Estimates, from a fitted model

compound | ML-estimated Debye temperature [kelvin]
YO6 (No. 221) | 300
La(CuAl)2 | 340
Cs4Sn2Pd7 | 130
EuRhSb | 210
PdSb3 | 210
YbCoAs | 260
CuPb | 180
Cd2W2S7 | 210
Cu17S15 (No. 221) | 280
ZnF | 290
MgCd3SiF12 | 340
LaGa8Co2 | 330
YPdAl3 | 410
LuNi2Pb | 240
Fe0.67Ni0.33 | 380
KFe0.13Ho0.87Se2 | 220